ML estimates:

crystal  symmetry  system  theory  remark  result
La₃Fe₂Ga₂  C2/m  -  ML-r²SCAN  probably metallic, and in good metals electrons carry most of the heat  minimal lattice thermal conductivity (k_min) 0.466 W/m·K
Sn5O2Hf  I41/amd  -  ML-r²SCAN  -  fraction of daylight transmitted by a 10-nm-thick film 20.8 %
PdCl2  P21/c  at 300 K  ML-r²SCAN+U  -  C_V/V 1.67 MJ/(m³ K)
TbZr₂In  R3̄m  -  ML-r²SCAN  -  L* (CIELAB colour) 79.3
ScVO2(SeO3)2  R-3m  -  ML-r²SCAN shifted to the HSE06 gap  -  RI at 589 nm 2.09
Ca3Sc2Ge4O14  C2  -  ML-HSE  -  electronic contribution to the polarizability 30.0 Å³ per formula unit
monoclinic KGdW₂O₈  -  at T = 300 K  ML-r²SCAN  -  coherence contribution to lattice thermal conductivity in percent 13.8
Rh₂PtLi  Fm3̄m  -  ML-r²SCAN  -  reflectance dip wavelength 456 nm
Th2N2Se  P-3m1  -  ML-r²SCAN  -  optical birefringence 0.019
PtGeF₆  C2/m  at T = 300 K  ML-r²SCAN+rVV10  -  lattice thermal conductivity κ_l in the c direction 4.8 W/m·K
LuMoO₄Cl(111)  P1̄  from the bulk band edges  ML-HSE  -  CBM depth below vacuum 4.50 eV
P-3m1 SnS2(0001) on Pmc21 AlInN2(010) [wurtzite (10-10)]  -  -  ML-r²SCAN+rVV10 with HSE06 band edges  -  conduction band step from AlInN₂ to SnS₂ -1.19 eV